Estimates for ideal, clean interfaces

## rhombohedral Sb (0001) grown on NaTl-type LiGa (111)
estimated r2SCAN+rVV10 results
interface separation energy: 0.7 J/m^2

## P2/c ZnWO4(010) on Pmn21 AgCd2GaS4(100)
estimated r2SCAN+rVV10 results
interface separation energy: 0.6 J/m^2

## Pnma Nd2S3(101) on Cmcm SnSe(010)
estimated r2SCAN+rVV10 results
interface separation energy: 0.4 J/m^2

## tetragonal Ir3Si (001) grown on cubic ZrMo2 (100)
estimated r2SCAN+rVV10 results
interface separation energy: 6 J/m^2

## monoclinic TaSe3 (001) grown on tetragonal Pt3Ge (112)
estimated r2SCAN+rVV10 results
interface separation energy: 1.4 J/m^2

## orthorhombic Ag3Sn (001) grown on perovskite NdRhO3 (011)
estimated r2SCAN+rVV10 results
remark: this method failed a lab check: work of separation
interface separation energy: 1.8 J/m^2

## bcc Cr (111) grown on hexagonal Ti2AlC (0001)
estimated r2SCAN+rVV10 results
interface separation energy: 3.5 J/m^2

## orthorhombic PtSi (011) grown on tetragonal ZnF2 (101)
estimated r2SCAN+rVV10 results
remark: this method failed a lab check: work of separation
interface separation energy: 1.1 J/m^2

## cubic SrTl (110) grown on NaCl-type HoS (100)
estimated r2SCAN+rVV10 results
interface separation energy: 1 J/m^2

## orthorhombic Ir2Si (001) grown on tetragonal CuInS2 (101)
estimated r2SCAN+rVV10 results
remark: this method failed a lab check: work of separation
interface separation energy: 1.9 J/m^2

## Pnma Pt3Ge2(001) on Fm-3m Ir2P(100)
estimated r2SCAN+rVV10 results
interface separation energy: 3.5 J/m^2

## orthorhombic TiSi (110) grown on rhombohedral As (0001)
estimated r2SCAN+rVV10 results
interface separation energy: 1 J/m^2

## tetragonal K2MgH4 (001) grown on cubic PbTe (100)
estimated r2SCAN+rVV10 results
interface separation energy: 0.3 J/m^2

## Im-3m Nb(111) on P63/mmc Na3Sb(0001)
estimated r2SCAN+rVV10 results
remark: this method failed a lab check: work of separation
interface separation energy: 1.2 J/m^2

## I41md NbAs(101) on P63/mmc RhTe(10-11)
estimated r2SCAN+rVV10 results
interface separation energy: 2.3 J/m^2

## Fm-3m YB12(110) on I4/mcm Nb5Ge3(110)
estimated r2SCAN+rVV10 results
interface separation energy: 4.9 J/m^2

## cubic Mo3Ge (100) grown on antifluorite Na2Te (110)
estimated r2SCAN+rVV10 results
remark: this method failed a lab check: work of separation
interface separation energy: 1.2 J/m^2

## rhombohedral KPrO2 (0001) grown on orthorhombic BaCO3 (001)
estimated r2SCAN+rVV10 results
interface separation energy: 0.8 J/m^2

## MoN (10−11) with a Zn (0001) overlayer
estimated r2SCAN+rVV10 results
remark: this method has passed no lab check, and failed one on pairs that react
work of interfacial separation per unit area: 2.2 J/m^2

## BeO (11−20) with a Nb (110) overlayer
estimated r2SCAN+rVV10 results
remark: this method failed a lab check: a work of adhesion's change between two substrates
work of interfacial separation per unit area: 1.3 J/m^2

## cubic LiZn (111) grown on cubic Nb3Ge (111)
estimated r2SCAN+rVV10 results
interface separation energy: 2.8 J/m^2

## orthorhombic Pd3S (110) grown on trigonal Ni2In3 (01-11)
estimated r2SCAN+rVV10 results
interface separation energy: 2.8 J/m^2

## cubic VN (100) grown on bcc Mo (111)
estimated r2SCAN+rVV10 results
interface separation energy: 3 J/m^2

## tetragonal LaOBr (001) grown on tetragonal AlInP2 (112) [zincblende (110)]
estimated r2SCAN+rVV10 results
interface separation energy: 0.3 J/m^2

## Ru(0001) on Mo5Si3(101) (W5Si3 structure)
estimated r2SCAN+rVV10 results
remark: this method has passed no lab check, and failed one on pairs that react
work of interfacial separation per unit area: 5.3 J/m^2

## cubic TaC (100) grown on cubic Yb (100)
estimated r2SCAN+rVV10 results
interface separation energy: 2 J/m^2

## cubic HfRu (100) grown on rhombohedral As (0001)
estimated r2SCAN+rVV10 results
interface separation energy: 2.7 J/m^2

## tetragonal MnGa (001) grown on cubic TiN (100)
estimated r2SCAN+rVV10 results
interface separation energy: 2.3 J/m^2

## cubic TiIr3 (110) grown on cubic InAs (110)
estimated r2SCAN+rVV10 results
remark: this method failed a lab check: work of separation
interface separation energy: 2.6 J/m^2

## cubic LaPt2 (111) grown on cubic Rb2S (111)
estimated r2SCAN+rVV10 results
remark: this method failed a lab check: work of separation
interface separation energy: 1 J/m^2

## C49 ZrSi2 (010) grown on monoclinic Ni3Sn4 (001)
estimated r2SCAN+rVV10 results
interface separation energy: 2.5 J/m^2

## orthorhombic Ni3B (001) grown on β-W (100)
estimated r2SCAN+rVV10 results
interface separation energy: 5.7 J/m^2